ML estimates:

Pd2Ga/GaSb (001) / ML-r²SCAN with HSE06 band edges (remark: this method failed a lab check) / barrier height ΦBn 0.39 eV
La3S4/CdZnTe2 (001) / ML-r²SCAN with HSE06 band edges (remark: this method failed a lab check) / barrier height ΦBn 0.33 eV